Values estimated by a neural network for known or invented materials (not calculations):

| formula | functional | Schottky barrier to the conduction band [eV] |
|---|---|---|
| Bi(0001) on PbWO4(101) (scheelite structure) | ML-r²SCAN+rVV10 with HSE06 band edges | 2.06 |
| Al3Sc(111) on Si3N4(0001) (α-silicon nitride structure) | ML-r²SCAN+rVV10 with HSE06 band edges | 3.64 |
| Re(0001) on ThO2(111) (fluorite structure) | ML-r²SCAN+rVV10 with HSE06 band edges | 2.26 |
| interface between Cu3Au(111) and MgF2(110) (rutile structure) | ML-r²SCAN+rVV10 with HSE06 band edges | 3.07 |
| interface between Cd(0001) and Sc2Si2O7(110) (thortveitite structure) | ML-r²SCAN+rVV10 with HSE06 band edges | 1.62 |
| TiAl(101) on CdF2(111) (fluorite structure) | ML-r²SCAN+rVV10 with HSE06 band edges | 0.10 |
| interface between Ti(0001) and Y2Si2O7(110) (thortveitite structure) | ML-r²SCAN+rVV10 with HSE06 band edges | 1.58 |
| Rh(001) on LaScO3(010) (orthorhombic perovskite structure) | ML-r²SCAN+rVV10 with HSE06 band edges | 3.37 |